Values estimated by a neural network for materials that may not exist (not calculations)

(101)-oriented tetragonal AuNi2Mg surface (P4_2/mnm) by ML-r2SCAN+rVV10 => surface energy σ 1.74 J m⁻²
rhombohedral BeAl4O7 (R-3c) by ML-HSE06 with spin-orbit coupling where it matters, over all directions => me* 0.43 mₑ
Zr (P63/mmc), dilute Pt solute by ML-DFT-r2SCAN => ΔH_sol (elemental solute reference) -1.28 eV
rhombohedral Ca8Co2Bi2PdPt2 (R3) by ML-DFT-r2SCAN => ħω_p 1.36 eV
junction between BaZrO3 and CaHfO3 (substrate: BaZrO3(001)) by an ML model of a dielectric-dependent hybrid+SOC (remark: this method failed a lab check) => hole barrier from BaZrO3 into CaHfO3 0.09 eV
orthorhombic dysprosium(III) selenide (Dy2Se3) (Imm2) by ML-DFT-r2SCAN => shear modulus G 28.8 GPa
orthorhombic Bi2Ni2O5 (P2_12_12) by ML-r2SCAN+U => estimated VBM–CBM gap 1.72 eV
Zn2B2O5 on a GaN substrate by ML-r2SCAN with hybrid band edges (remark: a learned potential made the glass; this method failed a lab check) => conduction-edge offset (Zn2B2O5 relative to GaN) 1.80 eV